| Crystal | Symmetry | Functional | Largest spin moment within a sphere [μB] |
|---|---|---|---|
| SnV2O5 | P63/mmc, hexagonal | ML-r2SCAN+U | 1.43 |
| La2CoPdAg | P21/m, monoclinic | ML-r²SCAN | 1.46 |
| CrFeMoRhF12 | P-1 | ML-r2SCAN+U | 3.69 |
| MnPO4 | C2/c, monoclinic | ML-r2SCAN+U | 3.29 |
| Ca2SnV3O8 | C2, monoclinic | ML-r2SCAN+U | 1.70 |
| Cs3PuNiBr8Cl | P1 | ML-r2SCAN+U+rVV10 | 3.85 |
| LaMn3Fe4Ni8 | Cmcm, orthorhombic | ML-r²SCAN | 3.61 |
| Hf3NbGa16Fe8 | C2, monoclinic | ML-r²SCAN | 2.47 |
| GdLuMg4N3O3 | C2/m, monoclinic | ML-r²SCAN | 6.97 |
| CoRh5Ga4 | P4/mmm, tetragonal | ML-r²SCAN | 2.32 |
| InIr5 | Cmmm, orthorhombic | ML-r²SCAN | 0.34 |
| V2Ni3Sb3 | Pmmm, orthorhombic | ML-r²SCAN | 1.84 |
| Mg13Zr6Ti12Ni6Sn4 | Pmn21, orthorhombic | ML-r²SCAN | 0.63 |
| Cr3Si-type V3Ni | - | ML-r²SCAN | 0.42 |
| Mn8Co3Sb6O29 | P4/nmm | ML-r2SCAN+U | 3.99 |
| C12H10CuN2O6 | Cc, monoclinic | ML-r2SCAN+rVV10 | 0.65 |
| MnGd2TiTe6 | P21/c | ML-r2SCAN+U | 6.73 |
| Ba4Co3FeO12 | P1, triclinic | ML-r2SCAN+U | 3.54 |
| SrMnCrF7 | Cmc21, orthorhombic | ML-r2SCAN+U | 4.13 |
| Mg2CoPtAs2 | Ibam, orthorhombic | ML-r²SCAN | 1.21 |
| AgCuRhF6 | P42nm, tetragonal | ML-r²SCAN | 0.68 |
| ZrMoMn | Imma | ML-r²SCAN | 2.77 |
| YZrNiSi2 | I-4m2, tetragonal | ML-r²SCAN | 0.23 |
| CrIrSi2 | Pm-3m, cubic | ML-r²SCAN | 1.22 |
| BaGaFeVO6 | P-1, triclinic | ML-r2SCAN+U | 3.73 |
| YCoGe2Rh | Pma2, orthorhombic | ML-r²SCAN | 0.87 |
| Mn3Ge2 | R-3m, rhombohedral | ML-r²SCAN | 3.14 |
| Ba2MnAs2 | Ibam, orthorhombic | ML-r2SCAN+rVV10 | 4.05 |
| Ti5CuSn3 | P63/mcm | ML-r²SCAN | 0.53 |
| Li2NiGa | F-43m | ML-r²SCAN | 0.32 |
| LaFeAuSi2 | I-4m2, tetragonal | ML-r²SCAN | 2.68 |
| Mn2Rh3Ni3 | Pmmm, orthorhombic | ML-r²SCAN | 3.64 |